trigonal Cs1 F6 Ge1 Na1 (space group P312) | ML-r²SCAN | mean electron effective mass: 0.7 electron masses
rhombohedral Ca1 Ga2 O6 Sn1 (space group R-3) | ML-r²SCAN | mean electron effective mass: 0.4 electron masses
monoclinic CH3Cl3Se (space group P2_1/c) | ML-r2SCAN+rVV10 | mean electron effective mass: 1.6 electron masses
monoclinic ordered K1.5Li0.5PtO3 (space group C2/m) | ML-r²SCAN | mean electron effective mass: 2.5 electron masses
triclinic C8H12ClN3O (space group P-1) | ML-r²SCAN | mean electron effective mass: 6 electron masses
monoclinic ordered CdTe0.25Se0.75SPd (space group Cc) | ML-r2SCAN+rVV10 | mean electron effective mass: 0.5 electron masses
Cs5Dy2MnBiCl16 (space group Imma) | ML-r2SCAN+rVV10 | mean electron effective mass: 1.9 electron masses
trigonal Ge3 S7 Se7 Zr4 (space group P3m1) | ML-r2SCAN+rVV10 | mean electron effective mass: 0.4 electron masses
tetragonal Al1 S4 Sc1 Tl2 (space group I-4) | ML-r²SCAN | mean electron effective mass: 1.1 electron masses
tetragonal Pb1 Se3 Sn1 (space group P-4m2) | ML-HSE06 with spin-orbit coupling where it matters, over all directions | mean electron effective mass: 0.3 electron masses
monoclinic NaTeCrO6·H2O (space group P2_1/c) | ML-r²SCAN | mean electron effective mass: 2.1 electron masses
Sm(HSeO3)(SeO3)·2H2O (space group P212121) | ML-r2SCAN+rVV10 | mean electron effective mass: 4 electron masses
triclinic C12H16NiS8 (space group P1) | ML-r2SCAN+rVV10 | mean electron effective mass: 3 electron masses
orthorhombic Eu1 K2 O15 Sb5 (space group Pbam) | ML-r²SCAN | mean electron effective mass: 9 electron masses
rhombohedral O8 S2 V1 Y1 (space group R-3) | ML-r2SCAN+U | mean electron effective mass: 9 electron masses
tetragonal Ba2 Br1 Cl1 O2 Zn1 (space group I4mm) | ML-r²SCAN | mean electron effective mass: 0.4 electron masses
rhombohedral In1 Ni2 O6 P1 (space group R3) | ML-r²SCAN | mean electron effective mass: 0.4 electron masses
hexagonal C15H15Hf (space group P6_3/m) | ML-r2SCAN+rVV10 | mean electron effective mass: 4 electron masses
C14H14Br6N2O6S2 (space group P-1) | ML-r2SCAN+rVV10 | mean electron effective mass: 5 electron masses
tetragonal Au2 S4 Si1 Zn1 (space group I-4) | ML-r2SCAN+rVV10 | mean electron effective mass: 0.17 electron masses
tetragonal Ag2 Cr1 H12 N4 O4 (space group P-42_1c) | ML-r2SCAN+rVV10 | mean electron effective mass: 5 electron masses
orthorhombic Ba1 Ca2 N4 W1 (space group Pbca) | ML-r²SCAN | mean electron effective mass: 1.7 electron masses
PNiSbO6 (space group C222) | ML-r2SCAN+U | mean electron effective mass: 0.5 electron masses
triclinic F1 H16 Mo13 O2 S2 Sb5 (space group P-1) | ML-r2SCAN+rVV10 | mean electron effective mass: 2.4 electron masses